{"compound": "NaF (100) on a ZrMo2O8 (001) substrate", "method": "ML-r2SCAN+rVV10 with HSE06 band edges", "valence offset (film less substrate) [eV]": -0.8}
{"compound": "a-CoHfBC (atomic ratio Co:Hf:B:C = 64:4:24:8)", "method": "ML-r2SCAN meta-GGA", "remark": "a learned potential made the glass", "density [g/cm³]": 8.6}
{"compound": "tetragonal Sn", "space_group": "I4/mmm, #139", "system": "ruthenium dissolved at low concentration", "method": "ML-r2SCAN meta-GGA", "heat of solution from its element [eV]": 1.1}
{"compound": "rhombohedral Hf2Ti4Mo5C11", "space_group": "R-3m, #166", "method": "ML-r2SCAN meta-GGA", "shear modulus [GPa]": 214}
{"compound": "(010) orthorhombic Ca3Ga3Al2 surface", "space_group": "Cmcm, #63", "method": "ML-r2SCAN meta-GGA", "adsorption energy of F by r2SCAN [eV]": -2.5}
{"compound": "melt-quenched amorphous Mg–Si–O–N (28 at.% Mg, 17.2 at.% Si, 39.4 at.% O and 15.3 at.% N)", "method": "ML-r2SCAN meta-GGA", "remark": "a learned potential made the glass", "formation energy [eV/atom]": -2.4}
{"compound": "(111) orthorhombic VRh2Cu surface", "space_group": "Pmmn, #59", "method": "ML-r2SCAN meta-GGA", "work function [eV]": 4.6}
{"compound": "monoclinic CsReOF6", "space_group": "P21/c, #14", "method": "ML-rev-vdW-DF2", "energy of formation [eV/atom]": -2.4}
{"compound": "Mg3Pd4Ga", "space_group": "I4/mmm", "method": "ML-r2SCAN meta-GGA", "plasma frequency [eV]": 7.0}
{"compound": "tetragonal Zn4TeSeS2", "space_group": "I-42m, #121", "method": "ML-r2SCAN and r2SCAN+rVV10", "electronic permittivity": 6.3}
{"compound": "tetragonal LuVO4", "space_group": "I41/a, #88", "system": "Cl_O", "method": "ML-HSE06 hybrid DFT", "remark": "further charges may be stable", "transition level above valence band (+1/0) [eV]": 2.5}
{"compound": "CuTe2Br bilayer", "method": "ML-r2SCAN+rVV10", "remark": "this method failed a lab check", "work of separation [J/m²]": 0.31}
{"compound": "La3MnAlSe7", "space_group": "P63", "method": "ML-HSE06 hybrid DFT", "electronic permittivity": 7.0}
{"compound": "Cu3SO6", "space_group": "P21/c", "method": "ML-r2SCAN meta-GGA", "bulk modulus [GPa]": 110}
{"compound": "LaN (100)/Cu (111) junction, fit 3", "method": "ML-r2SCAN+rVV10", "remark": "this method failed a lab check", "work of separation [J/m²]": 1.6}
{"compound": "Sr3Ru2O7", "space_group": "Cmc21", "method": "ML-r2SCAN meta-GGA", "phonon-limited resistivity at 300 K [μΩ cm]": 70}